# Predictions of a model fitted to DFT (not simulated directly)

1. InAs/GaAs, (110) orientation, at the in-plane lattice constant of In0.125Ga0.875P: ML-HSE06 + SOC (remark: this method failed a lab check) valence band step from GaAs to InAs 0.45 eV